Neural-network predictions for materials that may not exist (not simulated directly):

1. Pr5P4O in No. 12: ML-r2SCAN meta-GGA energy of formation -2.03 eV per atom